Machine-learning estimates, not calculations

With ML-estimated HSE06, we obtain for a defect pair of N at an interstitial site and Mn at an interstitial site (N_i–Mn_i) in Si (elemental silicon) a binding energy (positive if they attract) (between neutral defects) of 2.47 eV.